Estimated by a model fitted to DFT

TaAs2(20-1) on V2C(010); ML-r2SCAN+rVV10; W_sep: 3.17 J/m^2